K2O (Fm-3m) by ML-r2SCAN and r2SCAN+rVV10 => electronic contribution to the dielectric constant 2.89
AlAs2O7Rb (P-1) by ML-HSE06, on the structure from r2SCAN => high-frequency dielectric constant (HSE06) 2.70
BaF4Zn (I4_1/amd) by ML-r2SCAN => electronic contribution to the dielectric constant 2.16
Zn2FeAgSbSe4S (P-1) by ML-r2SCANh => electronic contribution to the dielectric constant 8.01